MgSi2Sc2O8 (Pnma) was studied in ML-r²SCAN, where its total (electronic + ionic) dielectric constant equals 9.8.
RbFeRe2O8 (R-3m) was studied in ML-HSE, where its estimated band gap equals 0.00 eV.
Within ML-r²SCAN, Mo3SClF23(110) (I4mm) (from the bulk band edges) is found to have an ionization potential (IP) of 9.80 eV.
Within ML-r²SCAN, Cs2ZnGeSe4 (I-42m) (remark: without LO-TO splitting) is found to have a highest-frequency Γ mode without LO–TO splitting of 281 1/cm.